Ba2Sr2Mn3O10 (#8) | ML-hybrid DFT (HSE06) | electronic part of the relative permittivity (εel) 5.18
Pt2Te13 (#11) | ML-r²SCAN+rVV10 | estimated band gap 0.00 eV
Ca impurity in Cu at T = 800 K | ML-DFT (r2SCAN) | ΔG_seg at grain boundaries -1.33 eV
Co8Fe73Mg19 metallic glass | ML-DFT (r2SCAN) (remark: a learned potential made the glass) | E_form 0.11 eV/atom
ordered Ca1.5Sr0.5Ge (#189), (10-10)-oriented surface | ML-RPBE | adsorption energy of atomic nitrogen at the GGA-RPBE level -0.39 eV
La2ZnO4 (C2/m), (100) surface | ML-DFT (r2SCAN) | DFT-r2SCAN adsorption energy of atomic fluorine 0.93 eV
In2CoPt3 (Cmmm) | ML-DFT (r2SCAN) | bulk elastic modulus 175 GPa
a-Hf0.67Ti0.15Zr0.1Si0.08O2 | ML-r²SCAN+rVV10 (remark: a learned potential made the glass) | E_form -3.60 eV/atom